Estimates for ideal, clean interfaces

Formula & Functional & Remark & Ideal work of separation [J m⁻²] \\
\hline
trigonal Li₂ZrF₆(101̄0) grown on orthorhombic Ca₂Sn(100) & ML-predicted r2SCAN+rVV10 & - & 0.7 \\
rhombohedral NaInS₂(101̄4) grown on tetragonal AlInP₂(100) [zincblende (110)] & ML-predicted r2SCAN+rVV10 & - & 0.8 \\
Pnma Ru2Si(001) on P4/nmm SmSF(001) & ML-predicted r2SCAN+rVV10 & this method failed a lab check: work of separation & 1.7 \\
cubic ZrIr₃(100) grown on cubic LaRu₂(100) & ML-predicted r2SCAN+rVV10 & - & 4.7 \\
orthorhombic Mo₂C(010) grown on B2 YAg(110) & ML-predicted r2SCAN+rVV10 & - & 3.6 \\
I4/mmm Pt2Si(100) on Fm-3m PtIn2(111) & ML-predicted r2SCAN+rVV10 & - & 2.1 \\
TiSi₂(010) (Cmcm) grown on orthorhombic TlF₃(010) & ML-predicted r2SCAN+rVV10 & this method failed a lab check: work of separation & 4.9 \\
cubic ScAl₃(100) grown on hexagonal Ni₃N(0001) & ML-predicted r2SCAN+rVV10 & - & 4.3 \\